yeah Ga<sub>2</sub>Na<sub>2</sub>O<sub>10</sub>TeYb<sub>2</sub> has an ML-estimated refractive index of 1.85
yeah Ti<sub>7</sub>Se<sub>8</sub>N<sub>4</sub> has an ML-estimated refractive index of 3.27
yeah LiSbAsHO5 has an ML-estimated refractive index of 1.85